ML-r2SCAN+rVV10 gives Ba2PdSn (C2/m) a T$_{vis}$ of a 10 nm film of 42.0 %. ML-DFT (r2SCAN) predicts that Rb$_{3}$BaZn$_{2}$F$_{9}$ (P$\bar{3}$m1) has an ab-plane hole mass of 2.52 m_e. ML-DFT (r2SCAN) predicts that LuPdGe (Pnma) has an ε″ (interband, 2 eV) of 14.4. ML-DFT (r2SCAN) gives Al$_{2}$ZnFeNi$_{2}$ (I$\bar{4}$m2) a resistivity–mean free path product along the best axis of 15.0 ×10⁻¹⁶ Ω m². ML-DFT (r2SCAN) predicts that MnScGaS$_{4}$ (Pnma) has an energy of the lowest non-ferromagnetic order relative to the ferromagnetic state of -20 meV per magnetic atom. ML-r2SCAN + SOC predicts that Sr6CaW4O18 (P1) has a spin splitting of the conduction band of 16.2 meV. ML-DFT (r2SCAN) gives LaPt$_{2}$Sn$_{2}$ (Pm) a maximum Drude plasma frequency of 5.00 eV. ML-DFT (r2SCAN) gives Mg2RhNi3 (P63/mmc) a magnetization of 0.195 T. ML-r2SCAN+rVV10 gives Cs3As (P63/mmc) a pressure coefficient of the band gap dE_g/dP of 99 meV/GPa. ML-DFT (r2SCAN) predicts that Fe2Cu2Ir9Rh3 (I4mm) has an absorption cross section per particle volume (C$_{abs}$/V) for a small sphere immersed in water, 700 to 1350 nm of 1.97 μm²/μm³. ML-r2SCANh gives MgGaVO4 (P4_2/m, tetragonal) a volume per atom of 10.6 Å³/atom. ML-r2SCAN shifted to the HSE06 gap gives Ag6HgF8 (R-3) a double refraction for 589 nm light of 0.027. ML-r2SCAN shifted to the HSE06 gap gives RbCa(GeO$_{3}$)F (P$\bar{6}$m2) an ideal solar cell efficiency η (thickness L = 0.5 μm, direct absorption) of 0.0 %. ML-DFT (r2SCAN) gives Ga$_{3}$ScP$_{4}$ (P$\bar{4}$3m) a hole Fröhlich coupling constant of 0.34. ML-DFT (r2SCAN) predicts that Ca$_{2}$Ni$_{4}$GaAl$_{3}$ (P$\bar{4}$m2) has a reflectivity at 550 nm of 62.0 %. ML-hybrid DFT (HSE06) gives KTlO$_{2}$ (P$\bar{6}$2m) a predicted direct gap E$_{g}$^dir of 2.11 eV.